Predictions of a model fitted to DFT for materials that may not exist

Ce2PtAuZn4 (Amm2) by ML-r²SCAN -> electronic density of states N(EF) with SO coupling 0.80 per eV per atom
RhSnYZn (Cmc21, orthorhombic) by ML-r²SCAN -> stiffness matrix element C11 152 GPa